Q: What does ML-r²SCAN give for ZnBe3V2 (#194)?
A: The predicted band gap is 0.00 eV.

Q: What does an ML model of the study of a defect (r2SCAN+rVV10, against HSE06's band edges) give for Vac_{Te} in YBaSrKTe4 (#10) (remark: further charges may be stable)?
A: The formation energy of the defect with the Fermi level at mid-gap, under growth conditions that favour it is 0.18 eV.

Task: estimate the ML-HSE06 result for Sb on P's site in Sr3AlP3 (Cmce) (remark: further charges may be stable).
Answer: (0/+1) CTL above the VBM 0.24 eV

Task: estimate the ML-r²SCAN result for AlZn3Tb4 (#47).
Answer: resistivity ρ at 300 K 55 μΩ-cm

Task: estimate the ML-r²SCAN result for the PdSn3/β-Ga2O3(100) interface.
Answer: interface energy E_int 1.16 J m-2

Q: What does ML-r²SCAN give for Pd15Ga40Zn6Ho9 (#44) (remark: 4f levels left out)?
A: The predicted band gap is 0.00 eV.

Q: What does ML-r²SCAN give for Y4InCu2Si8Rh2 (#8)?
A: The enthalpy of formation is -0.70 eV/atom.

Q: What does ML-r²SCAN give for InScS2 (#194)?
A: The clamped-ion permittivity ε_∞ computed with the r2SCAN functional is 9.5.

Task: estimate the ML-r2SCAN+rVV10 result for PdCs2Br3Cl (#38).
Answer: hole effective mass m_p* 7.1 m₀

Task: estimate the ML-r²SCAN result for CuLiOF (#62).
Answer: predicted band gap 1.10 eV

Task: estimate the ML-HSE06 + SOC result for the Hg0.25Cd0.75Se/In0.8125Al0.1875As0.5Sb0.5 heterojunction, coherently strained to (001)-oriented In0.375Al0.625As (remark: this method failed a lab check).
Answer: conduction band offset (second layer relative to the first layer) 0.73 eV

Task: estimate the ML-r²SCAN result for GaZn2MgN3 (#160).
Answer: shear modulus 79 GPa

Q: What does an ML model of a dielectric-dependent hybrid + SOC give for BiScO3/Sr0.5Pb0.5Zr0.25Ti0.75O3 on KTaO3(001) (remark: this method failed a lab check)?
A: The valence band offset (first layer relative to the second layer) is -0.02 eV.

Q: What does ML-HSE06 give for AgMg2LiAs2 (#122)?
A: The predicted band gap is 1.34 eV.

Task: estimate the ML-r²SCAN result for the (001) surface of Sc3Co2Cd (P4/mmm).
Answer: NH3 adsorption energy using the regularized-restored SCAN (r²SCAN) functional -1.02 eV

Task: estimate the ML model of a dielectric-dependent hybrid + SOC result for β-AlGaO3/β-Ga2O3 on β-Al0.75In0.25GaO3(010) (remark: this method failed a lab check).
Answer: valence band offset (first layer relative to the second layer) -0.01 eV